Neural-network predictions for materials that may not exist (not calculations):

compound, theory, remark, estimated E_Tauc [eV]
non-crystalline Ge49Te27Si24, ML-r2SCAN with HSE06's shift, a learned potential made the glass; this method failed a lab check, 0.56
amorphous Nb51Ti31Hf18 oxide, ML-r2SCAN with HSE06's shift, a learned potential made the glass; this method failed a lab check, 4.15
non-crystalline Ge0.52Ti0.48O2, ML-r2SCAN with HSE06's shift, a learned potential made the glass; this method failed a lab check, 4.49
"non-crystalline ZrO2-Al2O3-TiO2-HfO2 (27.4 mol% TiO2, 20.6 mol% HfO2 and 14.3 mol% Al2O3, balance ZrO2)", ML-r2SCAN with HSE06's shift, a learned potential made the glass; this method failed a lab check, 4.39